Surrogate-model predictions

At the ML-estimated HSE06 level, As migration by the vacancy mechanism in Al2O3 (C2/m) (θ-phase, on O's site, paired with a vacancy of O, charge +1) shows a migration barrier of 2.88 eV.